* 3C-Ag(110) contact to cubic MnO(100): ML-r2SCAN+rVV10 with HSE06 band edges (remark: this method failed a lab check) electron barrier height 1.27 eV
* (0001)-oriented Zr₃As₂P surface in P3̄m1, trigonal: ML-r2SCAN surface formation energy 1.72 J m⁻²
* Y₃AgSnS₇ in P6₃, hexagonal, for T = 300 K: ML-r2SCAN isotopically pure lattice thermal conductivity 1.09 W/mK
* amorphous Al46Hf42Y12 oxide: ML-r2SCAN (remark: a learned potential made the glass) ε(0) 14.4
* (110)-oriented CoMnTe₂ surface in C2/c, monoclinic: ML-r2SCAN surface formation energy 0.33 J m⁻²
* TlGaP₂ in P4̄m2, tetragonal, phosphorus on the gallium site, at the defect's most favorable μ limit: ML-r2SCAN with HSE06 band edges (remark: further charges may be stable) formation energy (E_F = E_g/2) 1.49 eV
* IrGa7 in P4/mmm, (112) surface: ML-r2SCAN vacuum work function 4.33 eV
* cubic double perovskite Ba₂ZnUO₆: ML-r2SCAN+U elastic shear modulus 51 GPa
* CeO₂(111) with a Co(0001) overlayer: ML-r2SCAN+rVV10 with HSE06 band edges electron barrier height 0.77 eV
* (100)-oriented Sc₄Pd₂Pb₅ surface in P2/m, monoclinic: ML-r2SCAN vacuum work function 4.28 eV
* Pb₅As₂O₁₂ in C2/m, monoclinic, neutral missing oxygen atom, O-rich chemical potentials: ML-r2SCAN ΔE_f 1.08 eV
* triclinic Cu₄O(AsO₄)₂: ML-r2SCAN (remark: without LO-TO splitting) highest phonon wavenumber at q = 0 (without LO–TO splitting) 880 cm^-1
* α-Ga(001) contact to orthorhombic Sr₂Ge(100): ML-r2SCAN+rVV10 with HSE06 band edges (remark: this method failed a lab check) electron barrier height 0.37 eV
* (112̄2)-oriented La₁₂Co₆Cu surface in P3̄1m, trigonal: ML-r2SCAN vacuum work function 2.68 eV
* Ba₅Ge₂N₆ in C2/c, monoclinic: ML-r2SCAN elastic shear modulus 23.3 GPa
* monolayer antimonene on Mg(0001): ML-r2SCAN+rVV10 W_ad (unrelaxed) 0.48 J m⁻²